Formula  Space group  Case  Functional  Remark  Result
LiCl(110) (rock salt structure) with a Ni(111) overlayer  -  -  ML-r2SCAN+rVV10  this method failed a lab check  ideal work of separation 0.68 J/m²
Si<sub>2</sub>N<sub>2</sub>O(110) (sinoite structure) with a Re(0001) overlayer  -  -  ML-r2SCAN+rVV10 with HSE06 band edges  -  barrier height Φ<sub>Bn</sub> 4.09 eV
Nb<sub>2</sub>MoF<sub>8</sub>  C2/m  -  ML-r2SCAN+U  -  rigidity modulus 22.6 GPa
monolayer PtTe2 on Mo(110)  -  -  ML-r2SCAN+rVV10 with HSE06 band edges  this method failed a lab check  barrier height Φ<sub>Bn</sub> 1.01 eV
(Ge,Ce)O<sub>x</sub>-inserted amorphous SiO<sub>2</sub>/HfO<sub>2</sub> at a cation dose of 10.9×10¹⁴ cm⁻² (50% Ge, 50% Ce)  -  -  ML-r2SCAN meta-GGA  a learned potential made the glass; this method failed a lab check; the HfO2 is largely crystalline  V<sub>th</sub> shift -0.404 V
MnP4O12  P21  O vacancy  ML-HSE06 hybrid DFT  further charges may be stable  (0/-1) charge transition level above the VBM 2.58 eV
eulytine-type Bi<sub>4</sub>Ge<sub>3</sub>O<sub>12</sub>(100) with a tetragonal Sr<sub>2</sub>TiO<sub>4</sub>(001) overlayer  -  -  ML-r2SCAN+rVV10 with HSE06 band edges  -  band offset VBM(film) − VBM(substrate) 0.81 eV
KTl<sub>2</sub>InBr<sub>6</sub>(10-11) surface  R-3  from the bulk band edges  ML-HSE06 hybrid DFT  -  E<sub>vac</sub> − E<sub>VBM</sub> 6.86 eV
amorphous Sb22Te11Ge7Se60  -  -  an ML model of a learned potential  -  mass density (ρ) 4.91 g/cm3
Hf<sub>3</sub>C<sub>2</sub>(010) surface  Fddd  -  ML-DFT (PBEsol)  -  surface formation energy 2.13 J/m²
non-crystalline AlTeSe (atomic ratio Al:Te:Se = 22:26:52)  -  -  ML-r2SCAN with HSE06's shift  a learned potential made the glass; this method failed a lab check  estimated E<sub>g</sub> (Tauc) 0.98 eV
Li5F4Cl  I4/mmm  -  ML-r2SCAN+rVV10  -  average electron effective mass 0.67 mₑ
rhombohedral Ag2HgGeO4  R-3, no. 148  -  ML-r2SCAN+rVV10  -  mean κ<sub>lat</sub> at 300 K with no phonon–isotope scattering (r2SCAN phonon BTE) 0.66 W m⁻¹ K⁻¹
Rb<sub>3</sub>RuH<sub>7</sub>(110) surface  Fmm2  -  ML-r2SCAN+rVV10  -  surface formation energy 0.33 J/m²
Ra<sub>11</sub>Ca<sub>3</sub>Mg<sub>4</sub>S<sub>18</sub>  Cmmm  temperature: 300 K  ML-r2SCAN+rVV10  -  isotopically pure lattice thermal conductivity 1.61 W m⁻¹ K⁻¹
Ca2CuF6  P-43n  at 300 K  ML-r2SCAN meta-GGA  -  isotopically pure lattice thermal conductivity 2.33 W m⁻¹ K⁻¹